Estimates for ideal, clean interfaces

ML-predicted r2SCAN+rVV10 run on Fm-3m Xe(100) on P42/mnm FeGa3(001) finished: W_sep = 0.25 J/m2
ML-predicted r2SCAN+rVV10 run on Pd3Te2 (010) with a HfIr3 (100) overlayer finished: W_sep = 3.63 J/m2